Estimated by a model fitted to DFT

ML-predicted r2SCAN+rVV10 run on α-SrTa2O6(100) covered by TaN(10-11) [P-6m2] (remark: this method failed a lab check: work of separation) finished: work of separation W_sep = 2.41 J m-2
ML-predicted r2SCAN+rVV10 run on hexagonal Ni3N(11-21) covered by tetragonal Ni2B(211) finished: work of separation W_sep = 3.91 J m-2
ML-predicted r2SCAN+rVV10 run on Sr(001) on LiAlO2(100) (γ-LiAlO2 structure) (remark: this method failed a lab check: a work of adhesion's change between two substrates) finished: work of separation W_sep = 0.36 J m-2
ML-predicted r2SCAN+rVV10 run on tetragonal Mo2B(101) covered by tetragonal W2B(001) finished: work of separation W_sep = 6.1 J m-2
ML-predicted r2SCAN+rVV10 run on hexagonal CdS(11-20) covered by cubic Mo3Ge(100) (remark: this method failed a lab check: work of separation) finished: work of separation W_sep = 2.02 J m-2
ML-predicted r2SCAN+rVV10 run on tetragonal TaO2(100) covered by cubic YSb(100) finished: work of separation W_sep = 1.02 J m-2
ML-predicted r2SCAN+rVV10 run on hexagonal Sc5Si3(10-10) covered by hexagonal WC(10-11) finished: work of separation W_sep = 4.21 J m-2
ML-predicted r2SCAN+rVV10 run on P-3m1 Ni2In3(01-11) on F-43m InSb(100) (remark: this method failed a lab check: work of separation) finished: work of separation W_sep = 1.51 J m-2
ML-predicted r2SCAN+rVV10 run on Cmce P(010) on Pnma TlAgTe(001) finished: work of separation W_sep = 0.29 J m-2
ML-predicted r2SCAN+rVV10 run on half-Heusler LiAlSi(100) covered by orthorhombic CrB(010) (remark: this method failed a lab check: work of separation) finished: work of separation W_sep = 4.48 J m-2
ML-predicted r2SCAN+rVV10 run on orthorhombic AgCuS(001) covered by L21 Co2FeAl(111) (remark: this method failed a lab check: work of separation) finished: work of separation W_sep = 2.91 J m-2
ML-predicted r2SCAN+rVV10 run on hcp Os(0001) covered by L12 ScRh3(111) finished: work of separation W_sep = 5.68 J m-2